Compound & Space group & Case & Method & Change of net moment [μB] \\
\hline
ordered BaZr$_{0.5}$Hf$_{0.5}$O$_3$ & Fm-3m & V$_{\mathrm{Ba}}^{0}$ center, Ba-rich & ML-r²SCAN & 2.0 \\
YCaO$_2$F & R3m & V$_{\mathrm{F}}^{0}$ center, F-rich & ML-r²SCAN+rVV10 & 1.0 \\
barium magnesium nickel fluoride BaMgNiF$_6$ & P-31c & V$_{\mathrm{F}}^{0}$ center, F-rich & ML-r²SCAN+U & 0.7 \\
IrPtC2 & P-6m2 & neutral Pt vacancy, Pt-rich & ML-r²SCAN & 0.0 \\
tantalum oxide Ta$_2$O$_5$ & R32 & V$_{\mathrm{Ta}}^{0}$ center, Ta-rich & ML-r²SCAN & 1.1 \\
La11Al22Si30O6 & R3m & neutral O vacancy, O-rich & ML-r²SCAN & 0.0 \\
MoSi$_2$O$_7$ & P6$_3$/mmc & V$_{\mathrm{Mo}}^{0}$ center, Mo-rich & ML-r²SCAN & 0.3 \\
HfCo2Ge2 & I4/mmm & neutral Hf vacancy, Hf-rich & ML-r²SCAN & 0.0 \\
intermetallic Ta$_2$Ga$_3$ & Fdd2 & V$_{\mathrm{Ga}}^{0}$ center, Ga-rich & ML-r²SCAN & 0.0 \\
BaFe$_3$O$_{13}$P$_3$ & P2$_1$/m & V$_{\mathrm{Fe}}^{0}$ center, Fe-rich & ML-r²SCAN+U & 0.0 \\
intermetallic La$_2$Bi & I4/mmm & V$_{\mathrm{Bi}}^{0}$ center, Bi-rich & ML-r²SCAN+rVV10 & 0.0 \\
CuCd & P4/nbm & neutral Cu vacancy, Cu-rich & ML-r²SCAN & 0.0 \\